Hi all, just a reminder that the ML-estimated refractive index of NaMnF2.85Cl0.15 is 1.44.